Machine-learning estimates (not simulated directly).

TaNi2Ga/InGaAs2(001) contact by ML-r2SCAN with HSE06 band edges (remark: this method failed a lab check) => electron Schottky barrier -0.10 eV
a-Se0.88Ge0.12 by ML-r2SCAN with HSE06's shift (remark: a learned potential made the glass; this method failed a lab check) => estimated E_g (Tauc) 1.61 eV
HfTa13F7 (space group P3, trigonal) by ML-r2SCAN => shear modulus G 48.1 GPa
Si9GeN10O5 (space group P321, trigonal), temperature: 300 by ML-r2SCAN => isotope-pure κ_ph at T = 300 K, averaged over directions (BTE, r2SCAN) 45 W/m-K
Ag5Ir4 (space group I4/mmm, tetragonal) by ML-r2SCAN => intraband plasma frequency 4.52 eV
Ag(001) coating on K-terminated KMgF3(001) by ML-r2SCAN+rVV10 with HSE06 band edges => electron Schottky barrier 5.30 eV
amorphous Co73Fe21B6 by ML-r2SCAN (remark: a learned potential made the glass) => formation energy 0.07 eV/atom
PdGe on GaN(000-1) by ML-r2SCAN with HSE06 band edges (remark: this method failed a lab check) => electron Schottky barrier 1.33 eV